These calculated values have been blurred a little, so none is exact.

The approximate HSE06 prediction for the binding energy for (Li_Ga–Mn_Ga)• formed from Li_Ga× + Mn_Ga• (energy released on pairing) of Li on Ga's site next to Mn on Ga's site in wurtzite GaN (P63mc) is 1.19 eV.
Applied to a B–vacancy defect pair (BGe–VGe) in zinc-blende Si0.5Ge0.5 (an ordered alloy) (remark: B_Ge–v_Ge(-1) can rearrange into a lower defect; B_Ge–v_Ge(-2) can rearrange into a lower defect), approximate r²SCAN gives the ε(-/2-) − Ev as about 0.29 eV.
The binding energy for Fermi energy at mid-gap (energy released on pairing) that approximate HSE06 assigns to C on O's site next to interstitial H in α-Al2O3 (R-3c) is 3.07 eV.
With the approximate HSE06 functional, the metastable Ec − ε(7+/6+) for O-site N (NO) in polar orthorhombic HfO2 (Pca21, No. 29) (remark: the host may rearrange around N_O(+7); N_O(+7) may not be converged) works out to 4.70 eV.
Approximate PBE0 | F on O's site next to F on O's site in monoclinic ZrO2 (P21/c) | binding energy for (F_O–F_O)× formed from F_O× + F_O× (energy released on pairing) | 0.09 eV
For the binding energy for neutral defects (energy released on pairing) of a N–Si defect pair (NO–SiZr) in monoclinic ZrO2, approximate HSE06 yields 0.44 eV.
At the approximate HSE06 level, the binding energy for neutral defects (energy released on pairing) for a Ga–vacancy defect pair (GaZn–VO) in InGaZnO4 (P2/m, No. 10, an ordered alloy) is -0.18 eV.
[approximate HSE06] The binding energy for Fermi energy at mid-gap (energy released on pairing) for a B–C defect pair (BSi–CO) in alpha-quartz SiO2 (P3221, No. 154) is about 2.1 eV.
